Estimated by a model fitted to DFT

ML-estimated r2SCAN+rVV10 gives orthorhombic BaPd(010) on orthorhombic nickel monosilicide (001) a work of separation (WoS) of 1.87 J m⁻².
ML-estimated r2SCAN+rVV10 gives cubic indium arsenide (110) on delafossite cuprous chromite (1-102) a work of separation (WoS) of 1.05 J m⁻².
ML-estimated r2SCAN+rVV10 predicts that face-centered cubic silver(100) on tetragonal Ga2AsP(001) [zincblende (100)] (remark: this method failed a lab check: work of separation) has a work of separation (WoS) of 1.28 J m⁻².
ML-estimated r2SCAN+rVV10 gives cubic copper niobium selenide (100) on PbFCl-type lanthanum fluorosulfide (001) a work of separation (WoS) of 0.87 J m⁻².
ML-estimated r2SCAN+rVV10 predicts that rhombohedral antimony(0001) on tetragonal dimolybdenum boride (101) has a work of separation (WoS) of 2.47 J m⁻².
ML-estimated r2SCAN+rVV10 gives anti-ThCr2Si2-type Gd2BiO2(101) on indium monoselenide (0001) [P63/mmc] (remark: this method failed a lab check: work of separation) a work of separation (WoS) of 0.64 J m⁻².
ML-estimated r2SCAN+rVV10 predicts that hexagonal technetium(10-10) on hexagonal beryllium oxide (10-10) (remark: this method failed a lab check: work of separation) has a work of separation (WoS) of 1.99 J m⁻².
ML-estimated r2SCAN+rVV10 gives tetragonal dicobalt boride (101) on rhombohedral diyttrium carbide (0001) a work of separation (WoS) of 3.73 J m⁻².
ML-estimated r2SCAN+rVV10 predicts that rock-salt terbium nitride (100) on β-KBiS2(11-20) has a work of separation (WoS) of 0.66 J m⁻².
ML-estimated r2SCAN+rVV10 gives hexagonal AuSn(0001) on cubic aluminum phosphide (110) (remark: this method failed a lab check: work of separation) a work of separation (WoS) of 1.3 J m⁻².
ML-estimated r2SCAN+rVV10 gives tetragonal tin(100) on rhombohedral RbSmO2(0001) (remark: this method failed a lab check: work of separation) a work of separation (WoS) of 0.33 J m⁻².
ML-estimated r2SCAN+rVV10 predicts that cubic gallium nitride (110) on cubic copper tantalum selenide (110) has a work of separation (WoS) of 0.9 J m⁻².